These calculated values have been blurred a little, so none is exact.

Estimated VBO (film − the substrate) for Pnma LaBO3(011) on R-3m Ba3P2O8(0001) (approximate r2SCAN+rVV10 with HSE06 band edges): about 0.09 eV.
Applied to P42/mnm SnO2(100) on R-3m KPrTe2(10-14) (remark: 4f levels left out), approximate r2SCAN+rVV10 with HSE06 band edges gives the VBO (film − the substrate) as about -3.02 eV.
When tetragonal SnO(001) on a cubic PbS(100) substrate is treated with approximate r2SCAN+rVV10 with HSE06 band edges, the VBO (film − the substrate) is 0.16 eV.
Question: For rhombohedral SrNiF6(10-10) on an orthorhombic CuSbS2(001) substrate, what is the VBO (film − the substrate) in approximate r2SCAN+rVV10 with HSE06 band edges? Answer: about -2.9 eV.
With approximate r2SCAN+rVV10 with HSE06 band edges, the VBO (film − the substrate) for F-43m AlAs(110) on R32 Ga7Te10(01-12) is about -0.53 eV.
In the case of orthorhombic Si2N2O(110) on a cubic HfO2(110) substrate, the VBO (film − the substrate) from approximate r2SCAN+rVV10 with HSE06 band edges is 1.14 eV.
Using approximate r2SCAN+rVV10 with HSE06 band edges, we find that the VBO (film − the substrate) for hexagonal AlN(0001)A on an orthorhombic InS(101) substrate is -1.73 eV.
